- ZnHgSi2As4 in I-4: ML-r²SCAN total infrared intensity 1837 km/mol
- Ag$_6$SrMg$_4$Ge$_2$Te$_2$Se$_2$ in R-3m: ML-r²SCAN volume 22.9 Å³/atom